Machine-learning estimates, not calculations

quartz-type GeO2, 1NN complex of S occupying one O site with the P_Ge substitutional defect
functional: ML-predicted HSE06
remark: shallow levels aren't counted
+1/-1 charge-state transition energy above the VBM: 4.78 eV

zincite (ZnO), nearest-neighbour pair of interstitial Ni and Te at a site normally held by O
functional: surrogate HSE06
charge-conserving binding energy for Te_O(0) + Ni_i(+1) → Te_O–Ni_i(+1): 0.29 eV

InP (F-43m), ruthenium migration by the interstitial mechanism, zinc-blende, charge +3
functional: surrogate HSE06
hopping barrier for long-range diffusion: 1.6 eV

4H-SiC (P63mc), sodium atom at an interstitial site beside boron at a carbon site
functional: ML-HSE06
remark: shallow levels aren't counted
+1/0 thermodynamic level (from VBM): 0.21 eV

monoclinic HfO2, In on Hf's site next to interstitial Co
functional: ML-estimated HSE06
remark: shallow levels aren't counted
+1/0 level below the conduction band minimum: 2.59 eV

zinc-blende GaAs, interstitial Fe carrying total charge +2
functional: ML-r2SCAN
migration enthalpy: 0.57 eV

α-Al2O3, complex of Sb on the Al site and Si replacing an Al atom
functional: ML-predicted HSE06
binding energy associated with Sb_Al(+2) + Si_Al(+1) → Sb_Al–Si_Al(+3): -0.74 eV

diamond-cubic Ge (Fd-3m), nearest-neighbour configuration of Sb on the Ge sublattice and the Li interstitial
functional: estimated HSE06
binding energy for all-neutral constituents: -0.08 eV

h-BN (P63/mmc), carbon atom occupying a nitrogen site next to iron on the boron site
functional: ML-predicted HSE06
remark: shallow levels aren't counted
ε(+1/0) − E_V: 0.48 eV

α-GaN, P_Ga-Sn_Ga pair
functional: estimated HSE06
remark: shallow levels aren't counted
energy of the +3/+1 transition below the conduction band bottom: 0.85 eV

zinc-blende SiGe, Au replacing a Ge atom next to Ni replacing a Ge atom, an ordered alloy
functional: ML-predicted HSE06
binding energy of the +1 complex: 0.6 eV

β-Si3N4, 1NN complex of Ti at a site normally held by Si with Na substituting for Si
functional: estimated HSE06
remark: shallow levels aren't counted
(+1/0) level measured from the valence band maximum: 0.46 eV

Hf0.5Zr0.5O2 in hafnia's polar orthorhombic form, with Hf and Zr in alternate (001) planes, nearest-neighbor pair of substitutional Fe on the Hf sublattice and a Be_Zr substitution
functional: ML-predicted HSE06
remark: shallow levels aren't counted
+2/+1 level relative to the VBM: 0.61 eV

ceria (CeO2), Be_Ce substitutional defect adjacent to an extra Cl atom between lattice sites
functional: ML-estimated HSE06
remark: shallow levels aren't counted
thermodynamic +1/0 level above the valence band: 1.28 eV

ZrSiO4 (I41/amd), one Ti atom in place of a host Zr atom directly beside Ca at a site normally held by Si
functional: ML-predicted HSE06
remark: shallow levels aren't counted
ε(0/-1) − E_V: 1.85 eV

YF3, Cu_int [+1], orthorhombic
functional: estimated HSE06
diffusion barrier: 1.08 eV